Estimates for ideal, clean interfaces

1. P-3m1 Ta2C(01-11) on I4/mmm Ba2ZrO4(001): ML-estimated r2SCAN+rVV10 (remark: this method failed a lab check: work of separation) W_sep 1.13 J/m2
2. Cu₂SnTe₃(010) [Imm2]/CoPt(001) [P4/mmm]: ML-estimated r2SCAN+rVV10 W_sep 2.18 J/m2